Na<sub>2</sub>SiS<sub>3</sub> in Cmc2<sub>1</sub>, missing S atom
functional: ML-DD-RSH-CAM
remark: further charges may be stable
acceptor ionization energy (−/0): 4.66 eV

Ag<sub>2</sub>S<sub>2</sub>O<sub>5</sub> in C2, missing O atom
functional: ML-hybrid DFT (HSE06)
remark: further charges may be stable
acceptor ionization energy (−/0): 2.44 eV

Sr5Sn2N6 in C2/c, Sn vacancy
functional: ML-r2SCAN with HSE06 band edges
remark: further charges may be stable
acceptor ionization energy (−/0): 1.78 eV

HNbTe2 in R3m, Te vacancy
functional: ML-DD-RSH-CAM
remark: further charges may be stable
acceptor ionization energy (−/0): 0.96 eV

NaHoCd2O4 in Cmmm, interstitial O
functional: ML-r2SCAN with HSE06 band edges
remark: further charges may be stable; 4f levels left out
acceptor ionization energy (−/0): 2.05 eV

PrSmS<sub>3</sub> in Pnma, Pr antisite on the Sm site
functional: ML-r2SCAN with HSE06 band edges
remark: further charges may be stable; 4f levels left out
acceptor ionization energy (−/0): 1.90 eV

CsBeSb in I4/mmm, B dopant on a Be site
functional: ML-DD-RSH-CAM
remark: further charges may be stable
acceptor ionization energy (−/0): 1.43 eV

CaGa<sub>2</sub>O<sub>4</sub> (calcium gallate) in Pna2<sub>1</sub>, N dopant on an O site
functional: ML-r2SCAN with HSE06 band edges
remark: further charges may be stable
acceptor ionization energy (−/0): 2.75 eV